| formula | space group | method | h⁺ polaron eff. mass [m₀] |
|---|---|---|---|
| SiGePt2O8 | Cc, monoclinic | ML-DFT-r2SCAN | 4 |